{"compound": "Ra2AuP", "space_group": "Fm-3m", "method": "ML-DFT-r2SCAN", "G [GPa]": 21.4}
{"compound": "Mg3PbMn2O9", "space_group": "C2", "method": "ML-DFT-r2SCAN", "electron band mass [m_0]": 1.40}